The following values are all machine-learning estimates of the named functional's results, rather than calculations or measurements. Some random noise has been added.

Here the work of separation after relaxation for Cd (0001) deposited over 13.1 atoms of nitrogen per square nanometre on B-terminated ScB2 (11-21) (aluminium diboride structure) (remark: not checked against measurements) is given by ML-r²SCAN as 0.5 J m⁻².
In the case of a vacancy of La next to P on O's site in rhombohedral LaAlO3 (R-3c), the pair binding energy (neutral pair from neutral constituents, positive = bound) from ML-HSE is 3.5 eV.
What does ML-HSE give for the trapping energy (energy released when the neutral cluster binds one more neutral interstitial) of the defect in diamond cubic elemental silicon made by adding a single oxygen interstitial to a complex of one vacancy and one P on adjoining lattice sites? about 2.9 eV.
According to ML-r²SCAN, the bulk-to-interface segregation energy for an interface between Y5Ge3 and Si (001) containing interstitial chlorine (remark: an idealized interface) equals about -4.02 eV.
